A fitted model's guesses for possibly hypothetical materials (not simulated directly).

- 1L-MoSi₂N₄/Ni(110) interface: ML-r²SCAN+rVV10 with HSE06 band edges (remark: this method failed a lab check) Schottky barrier height for electrons 0.00 eV
- orthorhombic Cr₃C₂(001)/pyrochlore La₂Sn₂O₇(110) stack: ML-r²SCAN+rVV10 with HSE06 band edges (remark: this method failed a lab check) Schottky barrier height for electrons 0.91 eV
- β-AlInₓGa₁₋ₓO₃ (x = 0.5)/β-AlGaO₃, strained to β-Al₁.₅In₀.₅O₃ (2̄01): an ML model of a dielectric-dependent hybrid+SOC (remark: this method failed a lab check) VBO (β-AlIn₀.₅Ga₀.₅O₃ relative to β-AlGaO₃) 0.41 eV
- film of Bi(0001) on NaTaO₃(010): ML-r²SCAN+rVV10 (remark: this method failed a lab check) W_sep 0.28 J/m^2